Machine-learning estimates, not calculations

When NbSe2(0001)/hexagonal NbN(10-10) is calculated with ML-r2SCAN+rVV10, the work of separation is 0.6 J/m².
When CaTi2O4(021)/LaZn(110) is calculated with ML-r2SCAN+rVV10, the work of separation is 2.73 J/m².
When YAg(110)/TaAs(103) is calculated with ML-r2SCAN+rVV10, the work of separation is 2.49 J/m².
When Fm-3m Al(110) on Fddd Ag2SO4(011) is calculated with ML-r2SCAN+rVV10 (remark: this method failed a lab check: work of separation), the work of separation is 1.81 J/m².